# Predictions of a model fitted to DFT for known or invented materials (not first-principles results)

a-Ta0.7Hf0.3O2.35–4H-SiC interface / ML-r2SCAN with hybrid band edges (remark: a learned potential made the glass; this method failed a lab check) / ΔE_c (insulator relative to the semiconductor): 0.45 eV
a-Hf0.8Al0.2O1.9–Si interface / ML-r2SCAN with hybrid band edges (remark: a learned potential made the glass; this method failed a lab check) / ΔE_c (insulator relative to the semiconductor): 1.56 eV
amorphous B2Ca2O5 on 4H-SiC / ML-r2SCAN with hybrid band edges (remark: a learned potential made the glass; this method failed a lab check) / ΔE_c (insulator relative to the semiconductor): 1.02 eV
a-Sr0.6Ta0.4O1.6–4H-SiC interface / ML-r2SCAN with hybrid band edges (remark: a learned potential made the glass; this method failed a lab check) / ΔE_c (insulator relative to the semiconductor): 0.02 eV
amorphous Al0.6Ta0.4O1.9 on Si3Ge / ML-r2SCAN with hybrid band edges (remark: a learned potential made the glass; this method failed a lab check) / ΔE_c (insulator relative to the semiconductor): 1.30 eV
a-Sm0.6Nb0.4O1.9–GaN interface / ML-r2SCAN with hybrid band edges (remark: a learned potential made the glass; this method failed a lab check; 4f levels left out) / ΔE_c (insulator relative to the semiconductor): 1.24 eV
amorphous Al2Si2O7 on InAlAs2 / ML-r2SCAN with hybrid band edges (remark: a learned potential made the glass; this method failed a lab check) / ΔE_c (insulator relative to the semiconductor): 2.83 eV
a-Ga0.8Nd0.2O1.5–GaN interface / ML-r2SCAN with hybrid band edges (remark: a learned potential made the glass; this method failed a lab check; 4f levels left out) / ΔE_c (insulator relative to the semiconductor): 0.71 eV
a-Ti0.7Al0.3O1.85–1L WSe2 interface / ML-r2SCAN with hybrid band edges (remark: a learned potential made the glass; this method failed a lab check) / ΔE_c (insulator relative to the semiconductor): -0.09 eV
a-Al0.7Ta0.3O1.54N0.17–4H-SiC interface / ML-r2SCAN with hybrid band edges (remark: a learned potential made the glass; this method failed a lab check) / ΔE_c (insulator relative to the semiconductor): 0.55 eV
a-Sc0.8Nb0.2O1.7–Ge interface / ML-r2SCAN with hybrid band edges (remark: a learned potential made the glass; this method failed a lab check) / ΔE_c (insulator relative to the semiconductor): 2.08 eV
a-P0.8Y0.2O1.5–Ge interface / ML-r2SCAN with hybrid band edges (remark: a learned potential made the glass; this method failed a lab check) / ΔE_c (insulator relative to the semiconductor): 4.49 eV